These calculated values have been blurred a little, so none is exact

formula & symmetry & case & method & remark & result \\
\hline
zircon (ZrSiO4) & - & N_O-P_Si pair & approximate HSE06 & - & binding energy in the neutral charge state 4.35 eV \\
α-Al2O3 & R-3c & Ga occupying one Al site as a nearest neighbour of O at an interstitial site & approximate HSE06 & some electrons of Ga_Al–O_i(-4) may be the host's own; Ga_Al–O_i(-4) may not be converged; some electrons of Ga_Al(-2) may be the host's own & energy lowering upon pairing, Ga_Al(-2) + O_i(-2) → Ga_Al–O_i(-4) 0.09 eV \\
α-quartz SiO2 & P3221 & F_O-N_O complex & approximate HSE06 & F_O–N_O(0) has rearranged away from the named sites; the host may rearrange around F_O(0) & binding energy with pair and constituents neutral 5.04 eV \\
crystalline InGaZnO4, with Ga and Zn ordered in rows & - & nearest-neighbour pair of W on the In sublattice and Li on the Zn sublattice & approximate HSE06 & - & transition level above valence band (+2/+1) 2.32 eV \\
TiC & Fm-3m & B(i), rock-salt & approximate r2SCAN & - & diffusion barrier (in all three dimensions) 1.68 eV \\
β-Si3N4 & - & Al on Si's site next to a vacancy of N & approximate HSE06 & - & transition level above valence band (0/-1) 4.31 eV \\
GeO2 & - & B on interstitial sites carrying total charge +3, α-quartz & approximate r2SCAN & r2SCAN's barrier changed by +0.32 eV from the smaller supercell to the larger, so it may not be converged in the cell's size & rate-limiting migration barrier (along [0 0 1]) 0.94 eV \\
beta-Ga2O3 & C2/m & substitutional N on the O sublattice beside Al replacing a Ga atom & approximate HSE06 & Al_Ga–N_O(+5) may not be converged; the host may rearrange around Al_Ga–N_O(+5) & reaction energy gain for Al_Ga(0) + N_O(+4) + h⁺ → Al_Ga–N_O(+5) 0.26 eV \\
diamond & - & Ge on C's site next to Mg on C's site & approximate HSE06 & - & energy gain upon Ge_C(0) + Mg_C(+1) → Ge_C–Mg_C(+1) 1.94 eV \\
ferroelectric orthorhombic HfO2 & - & C_O-Y_Hf complex & approximate HSE06 & the host may rearrange around C_O–Y_Hf(+5); C_O–Y_Hf(+5) may not be converged; the host may rearrange around C_O–Y_Hf(+3) & +5/+3 charge-state transition energy above the VBM 2.52 eV \\
monoclinic ZrO2 & P21/c & one Ca atom in place of a host Zr atom in the first coordination shell of a single Ca atom replacing Zr & approximate HSE06 & - & binding energy (attraction positive) for Ca_Zr(-2) + Ca_Zr(-2) → Ca_Zr–Ca_Zr(-4) -0.65 eV \\
rhombohedral LaAlO3 & R-3c & 1NN complex of an empty O lattice site with N occupying one O site & approximate HSE06 & N_O–v_O(+5) may not be converged & +5/+3 thermodynamic level (from VBM) 0.78 eV \\
4H-SiC & P63mc & vanadium (V, which isn't a vacancy) on Si's site next to a vacancy of Si & approximate DFT-HSE06 & vanadium_Si–v_Si can rearrange into a lower defect; v_Si can rearrange into a lower defect & E$_{bind}$ (Fermi level in the middle of the gap, positive if bound) 0.63 eV \\
diamond-cubic Ge & - & complex of As on the Ge sublattice and Sn at a site normally held by Ge at nearest-neighbour separation & approximate HSE06 & - & defect-pair binding energy for As_Ge(+1) + Sn_Ge(0) → As_Ge–Sn_Ge(+1) 0.33 eV \\
ZnTe & F-43m & V_Zn defect in the first coordination shell of N substituting for Te & approximate HSE06 & N_Te–v_Zn can rearrange into a lower defect & position of the -1/-2 level above the VBM 0.64 eV \\
HfZrO4 & Pc & Y on Zr's site next to a vacancy of O, an ordered alloy & approximate HSE06 & - & +2/+1 level, VBM-referenced 0.54 eV \\
cubic BN & - & +2 state of diffusing Ti interstitials & approximate HSE06 & - & rate-limiting migration barrier (in all three dimensions) 0.89 eV \\
zinc-blende CdTe & - & diffusing Si interstitials carrying total charge +2 & approximate r2SCAN & - & migration barrier (in all three dimensions) 1.14 eV \\
zinc-blende GaSb & F-43m & one Ga atom in place of a host Sb atom directly beside an empty Sb lattice site & approximate HSE06 & Ga_Sb–v_Sb can rearrange into a lower defect; v_Sb can rearrange into a lower defect & binding energy for Ga_Sb(-2) + v_Sb(+1) → Ga_Sb–v_Sb(-1) 0.68 eV \\
zinc-blende GaAs & - & S on As's site next to Sn on Ga's site & approximate HSE06 & - & binding energy of the +2 complex -0.66 eV \\
BeO & P63mc & diffusing Zr interstitials, q = +2, wurtzite & approximate r2SCAN & If the spin changes on the way, to 2 unpaired electrons, the barrier in r2SCAN could be as low as 1.98 eV & migration enthalpy (within the (0 0 1) plane) 2.37 eV \\
rock-salt MgO & - & one F atom in place of a host O atom in the first coordination shell of one B atom in place of a host Mg atom & approximate HSE06 & B_Mg–F_O can rearrange into a lower defect & thermodynamic +1/0 level above the valence band 5.96 eV \\
TiO2 & I41/amd & migration of interstitial As, anatase, charge +5 & approximate HSE06 & - & long-range migration barrier (in all three dimensions) 1.7 eV \\
Si-I & - & Pt on Si's site next to interstitial Li & approximate HSE06 & - & E(0/-1) − E_VBM 1.39 eV \\
wurtzite GaN & - & Ga vacancy and Ca substituting for Ga side by side & approximate HSE06 & Ca_Ga–v_Ga(-4) may not be converged; Ca_Ga–v_Ga can rearrange into a lower defect & binding energy (positive if they attract) (Ca_Ga(-1) + v_Ga(-3) → Ca_Ga–v_Ga(-4)) -1.65 eV \\
zinc-blende ZnSe & - & Li_Zn-Li_Zn complex & approximate HSE06 & - & 0/-2 thermodynamic level (from VBM) 0.36 eV \\
AlAs & F-43m & Ti migration by the interstitial mechanism, zinc-blende, charge +1, unpaired electrons: 3 & approximate r2SCAN & - & migration energy (in all three dimensions) 1.66 eV \\
cubic ZnS & - & Ag on Zn's site next to a vacancy of Zn & approximate HSE06 & the host may rearrange around Ag_Zn–v_Zn(0); Ag_Zn–v_Zn can rearrange into a lower defect & binding energy (attraction positive) for Ag_Zn(0) + v_Zn(0) → Ag_Zn–v_Zn(0) 0.72 eV \\
cuprite Cu2O & - & one Zn atom in place of a host Cu atom in the first coordination shell of Cl substituting for O & approximate HSE06 & the host may rearrange around Cl_O–Zn_Cu(-1) & charge transition level (0/-1) below the conduction band minimum 0.24 eV \\
c-In2O3 & - & Ga occupying one In site next to substitutional Al on the In site & approximate HSE06 & - & binding energy (positive if they attract) (between neutral defects) 0.3 eV \\
hafnon (HfSiO4) & - & F in place of one O atom paired with a F atom occupying an O site & approximate HSE06 & the host may rearrange around F_O–F_O(-2); some electrons of F_O–F_O(-4) may be the host's own & ε(-2/-4) above the valence band maximum 6.4 eV \\
bixbyite Y2O3 & - & Ar in interstitial configuration in the 0 charge state & approximate r2SCAN & - & hopping barrier for long-range diffusion (in all three dimensions) 1.84 eV \\